At the ML-r2SCAN+rVV10 level, Sc<sub>5</sub>Ge<sub>3</sub>(10-10) with a Na(110) overlayer shows a minimum interfacial distance of 3.00 angstrom.
At the ML-r2SCAN+rVV10 level, InSb(110) with a cubic CdSe(110) overlayer shows a minimum interfacial distance of 2.72 angstrom.
At the ML-r2SCAN+rVV10 level, Fm-3m ScSe(100) on R-3c Ga2O3(0001) shows a minimum interfacial distance of 2.08 angstrom.
At the ML-r2SCAN+rVV10 level, FeBO<sub>3</sub>(10-14) with a V(110) overlayer shows a minimum interfacial distance of 1.95 angstrom.
According to ML-r2SCAN+rVV10, cubic TaN(100) with a ScSi(001) overlayer has a minimum interfacial distance of 2.14 angstrom.
According to ML-r2SCAN+rVV10, SrO(100) with a PbS(111) overlayer has a minimum interfacial distance of 2.46 angstrom.
According to ML-r2SCAN+rVV10, CsPbCl<sub>3</sub>(110) with an In(110) overlayer has a minimum interfacial distance of 2.83 angstrom.
According to ML-r2SCAN+rVV10, ZnSiN<sub>2</sub>(100) with a LuNbO<sub>4</sub>(010) overlayer has a minimum interfacial distance of 1.70 angstrom.
At the ML-r2SCAN+rVV10 level, CaCrO<sub>4</sub>(101) with a CaF<sub>2</sub>(110) overlayer shows a minimum interfacial distance of 2.24 angstrom.
At the ML-r2SCAN+rVV10 level, Fm-3m Ag(111) on Fm-3m TiC(100) shows a minimum interfacial distance of 2.31 angstrom.
At the ML-r2SCAN+rVV10 level, Bi<sub>2</sub>GeTe<sub>4</sub>(0001) with a Cu<sub>3</sub>TaS<sub>4</sub>(110) overlayer shows a minimum interfacial distance of 2.51 angstrom.
According to ML-r2SCAN+rVV10, SrTiO<sub>3</sub>(110) with a KCl(100) overlayer has a minimum interfacial distance of 2.62 angstrom.
According to ML-r2SCAN+rVV10, I4/mcm KN3(100) on P4/nmm WO3(001) has a minimum interfacial distance of 2.56 angstrom.
According to ML-r2SCAN+rVV10, NbAs(103) with a TiC(100) overlayer, fit 3 has a minimum interfacial distance of 2.06 angstrom.
According to ML-r2SCAN+rVV10, SrZnO<sub>2</sub>(101) with a Cu<sub>2</sub>O(111) overlayer has a minimum interfacial distance of 1.86 angstrom.
At the ML-r2SCAN+rVV10 level, c-BN(100) with a NbAu<sub>2</sub>(11-20) overlayer shows a minimum interfacial distance of 1.98 angstrom.
According to ML-r2SCAN+rVV10, hexagonal MoTe<sub>2</sub>(0001) with a rhombohedral BaTiO<sub>3</sub>(11-20) overlayer has a minimum interfacial distance of 3.11 angstrom.
According to ML-r2SCAN+rVV10, F-43m ZnS(110) on P-3m1 Co2AlSi2(0001), fit 2 has a minimum interfacial distance of 2.21 angstrom.
According to ML-r2SCAN+rVV10, I4/m Ti5Te4(110) on R-3 MgRuO3(0001) has a minimum interfacial distance of 1.95 angstrom.
According to ML-r2SCAN+rVV10, Er<sub>2</sub>O<sub>2</sub>Se(01-11) with a Hf<sub>5</sub>Ge<sub>3</sub>(10-10) overlayer has a minimum interfacial distance of 2.13 angstrom.
At the ML-r2SCAN+rVV10 level, NdGa<sub>2</sub>(0001) with a PrMg<sub>2</sub>(110) overlayer shows a minimum interfacial distance of 2.85 angstrom.
At the ML-r2SCAN+rVV10 level, ScGe(111) with a rhombohedral GeTe(11-20) overlayer shows a minimum interfacial distance of 2.51 angstrom.
According to ML-r2SCAN+rVV10, cubic C(100) with a LaSe(100) overlayer, fit 2 has a minimum interfacial distance of 2.40 angstrom.
At the ML-r2SCAN+rVV10 level, R-3m PdCoO2(01-12) on P-3m1 Ta2C(0001) shows a minimum interfacial distance of 2.03 angstrom.